Estimates, from a fitted model

Input parameters for Mo3Sb3.4Te3.6: ML-estimated elastic constant C11 = 180 GPa
Input parameters for intermetallic YbFe2: ML-estimated elastic constant C11 = 137 GPa
Input parameters for Mn2.43Fe0.47Zn0.12Al1.68Ga0.3Si3O12: ML-estimated elastic constant C11 = 267 GPa
Input parameters for intermetallic CeCuNi4: ML-estimated elastic constant C11 = 203 GPa